Surrogate-model predictions

According to estimated r2SCAN+rVV10, an Ir (111) [Fm-3m]/BaNiF<sub>6</sub> (11-20) [R-3m] junction (remark: this method failed a lab check: work of separation) has a W<sub>sep</sub> of 1.38 J/m^2.